Q: What does ML-r2SCAN+U give for triclinic Ca3GeMg2O14V2 (P-1)?
A: The hole polaron binding energy is 414 meV.

Q: What does ML-r2SCAN give for RbNd2CuS4 (Cmcm)?
A: The hole polaron binding energy is 74 meV.

Task: estimate the ML-r2SCAN result for triclinic O15Ta3WY3 (P-1).
Answer: hole polaron binding energy 381 meV

Q: What does ML-r2SCAN give for triclinic Ga4Ho2O17Pt2Se2 (P1)?
A: The hole polaron binding energy is 304 meV.

Task: estimate the ML-r2SCAN result for trigonal Ag2CdGeS3Te (P3).
Answer: hole polaron binding energy 21.5 meV

Task: estimate the ML-r2SCAN result for BaCa5O6 (C2/m).
Answer: hole polaron binding energy 278 meV

Q: What does ML-r2SCAN+rVV10 and r2SCAN give for SrLaScO4 (I4mm)?
A: The hole polaron binding energy is 290 meV.

Q: What does ML-r2SCAN+rVV10 and r2SCAN give for orthorhombic Au2BaSe4Sn (C222_1)?
A: The hole polaron binding energy is 15.1 meV.

Q: What does ML-r2SCAN give for Cs2Mg3Te4 (P21/c)?
A: The hole polaron binding energy is 65 meV.

Q: What does ML-r2SCAN give for orthorhombic BaO2Se2Sr2 (Imma)?
A: The hole polaron binding energy is 112 meV.

Task: estimate the ML-r2SCAN+rVV10 and r2SCAN result for RbH (Fm-3m).
Answer: hole polaron binding energy 324 meV

Task: estimate the ML-r2SCAN result for hexagonal CdO2V (P6_3/mmc).
Answer: hole polaron binding energy 104 meV